formula	space group	system	method	result
Ca3Hf2O7	Cmc21, No. 36	-	ML-DFT-r2SCAN	effective mass of holes 5.8 m0
Cu2Mo3S4	P1, No. 1	-	ML-DFT-r2SCAN	effective mass of holes 1.99 m0
TlSeIn2Br6	C2, No. 5	-	ML-r²SCAN+rVV10	effective mass of holes 3.3 m0
C24H18SbTb2O8	P-1, No. 2	-	ML-r²SCAN+rVV10	effective mass of holes 9.7 m0
Li3La5O8	P-1, No. 2	-	ML-r²SCAN+U	effective mass of holes 1.73 m0
Zn2AlPN4	Pmn21, No. 31	-	an ML model of a calculation of effective masses (r²SCAN on HSE06's structure, without spin-orbit coupling)	average effective mass of holes 1.23 m0
In6As10O23	Cm, No. 8	-	ML-DFT-r2SCAN	effective mass of holes 4.2 m0
NaNi3SbO6	R-3c	-	ML-DFT-r2SCAN	effective mass of holes 5.6 m0
CsLaZn2F8	R32, No. 155	-	ML-DFT-r2SCAN	effective mass of holes 5.3 m0
KLiZrTe3	P21/m, No. 11	-	ML-HSE06 with spin-orbit coupling where it matters, averaged at 300 K	average effective mass of holes with the HSE06 hybrid functional 0.47 m0
PbP2O6	R3m	-	ML-DFT-r2SCAN	effective mass of holes 2.67 m0
HgWO3Cl2	Cmcm, No. 63	-	ML-DFT-r2SCAN	effective mass of holes 2.67 m0
YTe2	C2/m, No. 12	carriers: holes	ML-HSE06 with spin-orbit coupling where it matters, averaged at 300 K, over all directions	average effective mass of holes with the HSE06 hybrid functional 0.36 m0
AlGe2Se	P63/mmc, No. 194	-	ML-r²SCAN+rVV10	effective mass of holes 0.39 m0
fergusonite-type samarium tantalate	-	-	ML-DFT-r2SCAN	effective mass of holes 2.14 m0
KNbVCo2Se5	C2/c, No. 15	-	ML-r²SCAN+rVV10	effective mass of holes 2.62 m0
CsNaNi3F8	Imm2, No. 44	-	ML-r²SCAN+U	effective mass of holes 8.0 m0
CsYMgBr6	P-31c, No. 163	-	ML-r²SCAN+rVV10	effective mass of holes 6.2 m0
Mg2HgZnSe4	I-42m, No. 121	-	ML-r²SCAN+rVV10	effective mass of holes 0.94 m0
C16Tl8Te3	Pmn21, No. 31	-	ML-r²SCAN+rVV10	effective mass of holes 0.47 m0
LaCuO(PO4)	Cc, No. 9	-	ML-r²SCAN+U	effective mass of holes 7.5 m0
BaCo3O6	C2/m	-	ML-DFT-r2SCAN	effective mass of holes 3.6 m0
C24H24N6O8Te2Zn	P-1, No. 2	-	ML-r²SCAN+rVV10	effective mass of holes 8.3 m0
Al3Fe(BO3)4	R32	-	ML-DFT-r2SCAN	effective mass of holes 6.0 m0